Predictions of a model fitted to DFT (not first-principles results):

compound	functional	remark	result
amorphous Ge0.34Sb0.14S0.52	ML-HSE	a learned potential made the glass	predicted band gap (tail states excluded) 2.08 eV
amorphous Si0.8Sc0.13Sr0.07O1.86	ML-HSE	a learned potential made the glass	predicted electronic gap counting tail states 5.74 eV
amorphous tellurium titanium oxynitride (Ti/(Te+Ti) = 0.22, N/(N+O) = 0.22)	ML-r²SCAN	a learned potential made the glass	predicted electronic gap counting tail states 1.89 eV
amorphous silicon aluminum lanthanum oxynitride (Al/(Si+Al+La) = 0.22, La/(Si+Al+La) = 0.09, N/(N+O) = 0.38)	ML-r²SCAN	a learned potential made the glass	predicted electronic gap counting tail states 3.28 eV
amorphous Si0.74Al0.2Sc0.06O1.87	ML-HSE	a learned potential made the glass	predicted electronic gap counting tail states 5.84 eV
amorphous Ga0.07Sb0.19Te0.74	ML-r²SCAN+D3	a learned potential made the glass	predicted band gap (tail states excluded) 0.89 eV
amorphous Si65Ta24Mg11 oxide	ML-r²SCAN	a learned potential made the glass	predicted electronic gap counting tail states 3.84 eV
amorphous Te0.48Sr0.37Al0.15O1.555	ML-HSE	a learned potential made the glass	predicted electronic gap counting tail states 3.91 eV
amorphous Al54Mg31Ti8Si7 oxide	ML-r²SCAN	a learned potential made the glass	predicted electronic gap counting tail states 3.40 eV
amorphous Si0.66Al0.28Ti0.06O1.86	ML-r²SCAN	a learned potential made the glass	predicted electronic gap counting tail states 3.36 eV
amorphous Ge35Ga13Te36Se16	ML-r²SCAN+D3	a learned potential made the glass	predicted band gap (tail states excluded) 1.18 eV
amorphous Si15Ga13Se72	ML-r²SCAN+D3	a learned potential made the glass	predicted band gap (tail states excluded) 1.68 eV
amorphous Ge27As14Si13Se41S5	ML-r²SCAN+D3	a learned potential made the glass	predicted band gap (tail states excluded) 1.58 eV
amorphous Ge0.34Sb0.22Se0.08S0.36	ML-HSE	a learned potential made the glass	predicted band gap (tail states excluded) 1.71 eV
amorphous silicon tantalum magnesium oxynitride (Ta/(Si+Ta+Mg) = 0.36, Mg/(Si+Ta+Mg) = 0.13, N/(N+O) = 0.1)	ML-r²SCAN	a learned potential made the glass	predicted electronic gap counting tail states 3.17 eV
amorphous Ge0.37As0.26S0.37	ML-HSE	a learned potential made the glass	predicted band gap (tail states excluded) 1.89 eV
amorphous Ga0.42Te0.22S0.36	ML-r²SCAN+D3	a learned potential made the glass	predicted band gap (tail states excluded) 1.77 eV
amorphous Ga0.09Ge0.34Se0.47S0.1	ML-r²SCAN+D3	a learned potential made the glass	predicted band gap (tail states excluded) 1.71 eV
amorphous Al0.43Si0.32La0.25O1.66	ML-HSE	a learned potential made the glass	predicted electronic gap counting tail states 5.57 eV
amorphous Ga0.09Si0.23S0.68	ML-HSE	a learned potential made the glass	predicted band gap (tail states excluded) 3.33 eV
amorphous silicon strontium oxynitride (Sr/(Si+Sr) = 0.35, N/(N+O) = 0.22)	ML-r²SCAN	a learned potential made the glass	predicted electronic gap counting tail states 3.44 eV
amorphous As0.44Sb0.07S0.49	ML-r²SCAN+D3	a learned potential made the glass	predicted band gap (tail states excluded) 1.84 eV
amorphous Si22Sb5Te51Se22	ML-HSE	a learned potential made the glass	predicted band gap (tail states excluded) 1.81 eV
amorphous Si62Al38 oxynitride with 39% N	ML-r²SCAN	a learned potential made the glass	predicted electronic gap counting tail states 3.55 eV